Machine-learning estimates for known or invented materials

Ho5Hf3Sc15Ir3Rh3 (space group P-42m) by ML-r2SCAN -> elastic tensor component C66 33.7 GPa
Mg₂Cr₄Ge (space group #139) by ML-r2SCAN -> elastic tensor component C66 59.8 GPa
Y₇Ga₃IrPd₉ (space group #7) by ML-r2SCAN -> elastic tensor component C66 39.2 GPa
W₆Ga₂N (space group #123) by ML-r2SCAN -> elastic tensor component C66 152.5 GPa
CaLaVTeO₆ (space group #7) by ML-r²SCAN+U -> elastic tensor component C66 55.0 GPa
C₁₀H₈O₆V (space group #15) by ML-r²SCAN+rVV10 -> elastic tensor component C66 9.6 GPa
Ca₂PdGe (space group #38) by ML-r2SCAN -> elastic tensor component C66 21.9 GPa
Ba₂RhPdSn₄ (space group #38) by ML-r2SCAN -> elastic tensor component C66 42.9 GPa
Ba₄Mg₃Al₂ (space group #12) by ML-r2SCAN -> elastic tensor component C66 13.8 GPa
Hf(SO₃)₂ (space group #15) by ML-r²SCAN+U -> elastic tensor component C66 20.6 GPa
BaRhPdGe₂ (space group #119) by ML-r2SCAN -> elastic tensor component C66 21.5 GPa
SrAg₃Si (space group #129) by ML-r2SCAN -> elastic tensor component C66 20.8 GPa